Values estimated by a neural network for real and hypothetical materials (not first-principles results):

We ran ML-HSE06 with spin–orbit coupling on the Al₀.₈₇₅In₀.₁₂₅As–Ga₀.₄₃₇₅Al₀.₅₆₂₅As heterointerface, pseudomorphic on GaAs(001) (remark: this method failed a lab check) and found that its valence band step from Al₀.₅₆₂₅Ga₀.₄₃₇₅As to In₀.₁₂₅Al₀.₈₇₅As is -0.12 eV.
We ran ML-DD-RSH-CAM on the point defect Li_{Sr} in Sr₂GaSbO₆ (#87) (remark: further charges may be stable) and found that its transition level ε(0/−) measured from the VBM is 1.62 eV.
We ran ML-r2SCAN on La₂CoVO₆ (#14) (remark: without LO-TO splitting) and found that its ω_max(Γ) is 673 cm-1.
When the point defect Se_{Zn} in ordered Mg₀.₂₅Zn₀.₇₅Se (#215) is calculated with ML-HSE06 (remark: further charges may be stable), the transition level ε(0/−) measured from the VBM is 1.98 eV.
We ran ML-HSE06 with spin-orbit coupling where it matters, over all directions on Ga₂GeIrO₆ (#11) (carriers: electrons) and found that its electron band mass is 0.40 m_e.
When double-layer Ti₂AsTe₂ is calculated with ML-r2SCAN+rVV10 (remark: this method failed a lab check), the W_sep is 0.371 J/m^2.
When the SrGe(001) surface (#19) is calculated with ML-r2SCAN, the E_surf is 0.55 J/m^2.
We ran ML-r2SCAN on La₂FeRhTe₆ (#164) and found that its Drude plasma frequency is 1.72 eV.